Estimates for ideal, clean interfaces

With estimated r2SCAN+rVV10, we obtain for Hf₂Te (100) (C2/m) on top of V (110) (Im3̄m) an ideal work of separation (W_sep) of 2.81 J/m2.